a-Te-Sb-S (32 at.% Sb and 9 at.% S, balance Te)
functional: ML-r²SCAN+rVV10
remark: a learned potential made the glass
elastic modulus: 20.7 GPa

amorphous Al45Ca33P22 oxide
functional: ML-r²SCAN+rVV10
remark: a learned potential made the glass
elastic modulus: 81 GPa

amorphous Ta55Ni16Ti29
functional: ML-r2SCAN meta-GGA
remark: a learned potential made the glass; the modulus is about 15% above a fully relaxed glass's
elastic modulus: 117 GPa

a-As-Se-S (33 at.% Se and 7 at.% S, balance As)
functional: ML-r²SCAN+rVV10
remark: a learned potential made the glass
elastic modulus: 17.8 GPa

amorphous Au68Mg21Al11 oxide
functional: ML-r²SCAN+rVV10
remark: a learned potential made the glass
elastic modulus: 71 GPa

amorphous indium lanthanum tantalum niobium oxide (La/(In+La+Ta+Nb) = 0.36, Ta/(In+La+Ta+Nb) = 0.22, Nb/(In+La+Ta+Nb) = 0.04)
functional: ML-r²SCAN+rVV10
remark: a learned potential made the glass
elastic modulus: 91 GPa

amorphous yttrium hafnium lanthanum silicon oxide (Hf/(Y+Hf+La+Si) = 0.17, La/(Y+Hf+La+Si) = 0.14, Si/(Y+Hf+La+Si) = 0.12)
functional: ML-r²SCAN+rVV10
remark: a learned potential made the glass
elastic modulus: 108 GPa

a-Si0.74B0.26:H (4 at.% H, mass density 2.265 g cm⁻³)
functional: ML-r²SCAN+rVV10
remark: a learned potential made the glass
elastic modulus: 122 GPa

amorphous In78Mg12Co10 oxide
functional: ML-r²SCAN+rVV10
remark: a learned potential made the glass
elastic modulus: 110 GPa

amorphous silicon potassium oxide (Si0.84K0.16O1.76)
functional: ML-r²SCAN+rVV10
remark: a learned potential made the glass
elastic modulus: 51.7 GPa

amorphous boron bismuth niobium oxide (Bi/(B+Bi+Nb) = 0.46, Nb/(B+Bi+Nb) = 0.07)
functional: ML-r²SCAN+rVV10
remark: a learned potential made the glass
elastic modulus: 49.9 GPa

a-Te-Ge-S-Sb (32 at.% Ge, 19 at.% S and 12 at.% Sb, balance Te)
functional: ML-r²SCAN+rVV10
remark: a learned potential made the glass
elastic modulus: 24.4 GPa

amorphous magnesium titanium oxide (Ti/(Mg+Ti) = 0.25)
functional: ML-r²SCAN+rVV10
remark: a learned potential made the glass
elastic modulus: 123 GPa

amorphous tantalum titanium barium oxide (Ti/(Ta+Ti+Ba) = 0.24, Ba/(Ta+Ti+Ba) = 0.16)
functional: ML-r²SCAN+rVV10
remark: a learned potential made the glass
elastic modulus: 83 GPa

amorphous Sb42P22Se36
functional: ML-r²SCAN+rVV10
remark: a learned potential made the glass
elastic modulus: 24.7 GPa

a-SiAlCaON (26 at.% Si, 10 at.% Al, 4 at.% Ca, 37.8 at.% O and 22.2 at.% N)
functional: ML-r²SCAN+rVV10
remark: a learned potential made the glass
elastic modulus: 136 GPa